Estimated by a model fitted to DFT

- cubic Cu3TaS4 (100) grown on rock-salt LiF (100): ML-r²SCAN+rVV10 work of separation (WoS) 0.44 J/m²
- I4/mcm Ba3SiO5(110) on Pnnm CaBr2(010): ML-r²SCAN+rVV10 work of separation (WoS) 0.82 J/m²
- orthorhombic Ag3Sn (100) grown on fcc Cu (100): ML-r²SCAN+rVV10 work of separation (WoS) 2.47 J/m²
- P-421c Pd4S(100) on P63/mcm Zr5Ge3(10-10): ML-r²SCAN+rVV10 work of separation (WoS) 4.47 J/m²
- cubic Cs2GeF6 (110) grown on tetragonal GeO2 (110): ML-r²SCAN+rVV10 work of separation (WoS) 0.39 J/m²
- P63mc InN(11-20) on R-3m CuCrO2(1-102): ML-r²SCAN+rVV10 work of separation (WoS) 1.51 J/m²
- I4/mmm CaO2(001) on Fm-3m CaS(100): ML-r²SCAN+rVV10 work of separation (WoS) 0.5 J/m²
- In2O3 (11−20) (corundum structure)/CuPd (110) interface: ML-r²SCAN+rVV10 (remark: this method failed a lab check: a work of adhesion's change between two substrates) interfacial cleavage energy 1.51 J/m²
- tetragonal YSi2 (001) grown on orthorhombic SrNbO3 (100): ML-r²SCAN+rVV10 work of separation (WoS) 1.83 J/m²
- monoclinic Pd7Se2 (001) grown on rhombohedral NaYS2 (10-14): ML-r²SCAN+rVV10 (remark: this method failed a lab check: work of separation) work of separation (WoS) 1.26 J/m²
- rhombohedral NaRhO2 (10-14) grown on tetragonal AgGaSe2 (101): ML-r²SCAN+rVV10 work of separation (WoS) 1.11 J/m²
- Fm-3m Au(100) on F-43m ZnTe(110): ML-r²SCAN+rVV10 (remark: this method failed a lab check: work of separation) work of separation (WoS) 1.08 J/m²